Machine-learning estimates, not calculations

Ni2In3(01-11) deposited on hexagonal MoS2(0001) was studied in ML-predicted r2SCAN+rVV10 (remark: this method failed a lab check: work of separation), where its ideal work of separation equals 0.54 J m-2.

Within ML-predicted r2SCAN+rVV10, Ni(111) deposited on ZrGe2(010) is found to have an ideal work of separation of 3.73 J m-2.

TaB2(10-11) deposited on Ru(0001) was studied in ML-predicted r2SCAN+rVV10, where its ideal work of separation equals 4.21 J m-2.

Ga2AsP(001) [zincblende (100)] deposited on ZnIn2Se4(100) was studied in ML-predicted r2SCAN+rVV10, where its ideal work of separation equals 0.62 J m-2.